Output of a DFT surrogate

rhombohedral CaZr₂O₂N₂ [No. 166] by ML-HSE06 => electronic permittivity 5.51
orthorhombic SrB₂Te₄ [No. 56] by ML-r2SCAN0 => electronic permittivity 6.58
NiScO2 [R-3m] by ML-HSE06 => electronic permittivity 5.10
orthorhombic LaLuS₃ [No. 63] by ML-r2SCAN and r2SCAN+rVV10 => electronic permittivity 6.59
CaNdCoTaO6 [Pc] by ML-HSE06 => electronic permittivity 4.28
monoclinic La₂ZrBe₂SiSn₃O₁₅ [No. 15] by ML-r²SCAN => electronic permittivity by r2SCAN 3.83
rhombohedral RbAlTiO₄ [No. 148] by ML-r²SCAN => electronic permittivity by r2SCAN 2.68
monoclinic Mn₃SiGeAs₂O₁₀ [No. 14] by ML-HSE06 => electronic permittivity 3.18
Sr3Mg2ZrPbO9 [P-1] by ML-PBE0 => electronic permittivity 3.79
monoclinic Ra₂YTaO₆ [No. 14] by ML-HSE06 => electronic permittivity 4.12
triclinic Cd₅Zn₇Se₈S₄ [No. 1] by ML-HSE06 => electronic permittivity 5.78
rhombohedral BaTi₂O₆ [No. 146] by ML-r2SCAN and HSE06 => electronic permittivity 4.18